crystal & space group & method & result \\
\hline
monoclinic W$_2$Ce$_2$C$_3$ & C2/m, #12 & ML-r²SCAN & ρ$_{0λ}$ along the best axis 18.2 ×10⁻¹⁶ Ω m² \\
Sr6Pd5 & Immm & ML-r²SCAN & P-wave velocity V$_P$ 3.26 km/s \\
rhombohedral HfAlTi$_2$ & R-3m, #166 & ML-r²SCAN & mean imaginary dielectric constant ε₂ due to interband transitions at wavelengths of 800 to 2500 nm 40.1 \\
orthorhombic SnCu & Pnma, #62 & ML-r²SCAN & ε$_2$ at 633 nm 26.0 \\